Surrogate-model predictions

Crystal; Symmetry; Case; Method; Binding energy (P_{Hf}^{-1} + W_{Hf}^{0} ⇌ (P_{Hf}-W_{Hf})^{-1}, isolated defects minus complex) [eV]
monoclinic HfO2; P21/c; P on Hf's site next to W on Hf's site; ML-estimated HSE06; 0.2